Machine-learning estimates, not calculations

We ran ML-predicted r²SCAN+rVV10 on CoPt(101) [P4/mmm] on top of Cr(110) [Im-3m] and found that its work per unit area to separate the interface into two free surfaces is 5.19 J/m2.

We ran ML-predicted r²SCAN+rVV10 on Ca(111) [Fm-3m] on top of NbSi2(10-11) [P6_222] and found that its work per unit area to separate the interface into two free surfaces is 2.24 J/m2.

When Mg(0001) [P6_3/mmc] on top of BaTiO3(11-20) [R3m] is calculated with ML-predicted r²SCAN+rVV10 (remark: this method failed a lab check: work of separation), the work per unit area to separate the interface into two free surfaces is 1.06 J/m2.

When P-6m2 LiPd(10-10) on R-3m NaLuS2(10-14) is calculated with ML-predicted r²SCAN+rVV10 (remark: this method failed a lab check: work of separation), the work per unit area to separate the interface into two free surfaces is 1.3 J/m2.